Estimates, from a fitted model

ML-estimated forbidden gap [electron volts]
C0.25Si0.75O2: 8.1
Mg0.8Sr0.2Bi2S4: 1.2
Li2Cd3Ti0.15Se3.85O12: 4.7
Fe1.9Al0.1O3: 2.2
Rb2CF6: 9.4
CsEuI3: 2.7
Cu0.01Zn0.99O: 3.2
Cu2V2Mg2H12O15: 2.7
Ti3Tb2Ag2O10: 2.9
CrV2TmO8: 2.3
WS0.6Se1.4: 1.7
HoCeS3: 1.3
YSeBr: 3.1
Tl2ZnSe2: 1.4
Cd3O2I2: 2.7
Ag1.21Cu0.79ZnSnS4: 1.6
Ce4Se2.91Te0.09O4: 1.6
Au2.85Cu0.15Sb4Y3: 0.40
FeBi2O6: 1.1
Yb2GeN2O2: 3.2
LiO3Cl2: 4.3
Ba0.2Ca0.8Cl2: 7.3
Cs2NaAlCl6: 7.1
Na2FeS2O8: 3.4